Surrogate-model predictions

Crystal & Functional & Remark & Result \\
\hline
I4/mmm TiGa3(001) on Pnma InSbS3(001) & ML-estimated r2SCAN+rVV10 & this method failed a lab check: work of separation & ideal work of separation (W$_{sep}$) 1.51 J m⁻² \\
F-43m GaSb(100) on I-42d CdSiAs2(101) & ML-estimated r2SCAN+rVV10 & - & ideal work of separation (W$_{sep}$) 0.75 J m⁻² \\
TlBiS$_2$ (0001) (R$\bar{3}$m) covered by MoC (10$\bar{1}$0) (P$\bar{6}$m2) & ML-estimated r2SCAN+rVV10 & this method failed a lab check: work of separation & ideal work of separation (W$_{sep}$) 0.69 J m⁻² \\
Ba$_2$ZnAs$_2$ (110) (Ibam) covered by RuSb$_2$ (010) (Pnnm) & ML-estimated r2SCAN+rVV10 & - & ideal work of separation (W$_{sep}$) 0.72 J m⁻² \\
Ca(001) on MgF2(100) (rutile structure) & ML-estimated r2SCAN+rVV10 & this method failed a lab check: a work of adhesion's change between two substrates & separation work 0.51 J m⁻² \\
GdScO$_3$ (110) (Pnma) covered by Sn (100) (I4$_1$/amd) & ML-estimated r2SCAN+rVV10 & this method failed a lab check: work of separation & ideal work of separation (W$_{sep}$) 0.62 J m⁻² \\
BaCu$_2$S$_2$ (001) (Pnma) covered by Ho$_2$O$_2$Se (01$\bar{1}$1) (P$\bar{3}$m1) & ML-estimated r2SCAN+rVV10 & - & ideal work of separation (W$_{sep}$) 1 J m⁻² \\
Al$_2$O$_3$ (100) (C2/m) covered by YGa$_2$ (0001) (P6/mmm) & ML-estimated r2SCAN+rVV10 & this method failed a lab check: work of separation & ideal work of separation (W$_{sep}$) 0.89 J m⁻² \\
film of Ir (001) on Sc$_2$Si$_2$O$_7$ (110) & ML-estimated r2SCAN+rVV10 & this method failed a lab check: a work of adhesion's change between two substrates & separation work 1.18 J m⁻² \\
I4/mmm WSi2(101) on Pnma BaI2(101) & ML-estimated r2SCAN+rVV10 & this method failed a lab check: work of separation & ideal work of separation (W$_{sep}$) 0.49 J m⁻² \\
Y$_5$Ge$_3$ (10$\bar{1}$0) (P6$_3$/mcm) covered by Rh (110) (Fm$\bar{3}$m) & ML-estimated r2SCAN+rVV10 & - & ideal work of separation (W$_{sep}$) 4.5 J m⁻² \\
ScNi$_2$ (100) (Fd$\bar{3}$m) covered by PrMg (100) (Pm$\bar{3}$m) & ML-estimated r2SCAN+rVV10 & - & ideal work of separation (W$_{sep}$) 2.81 J m⁻² \\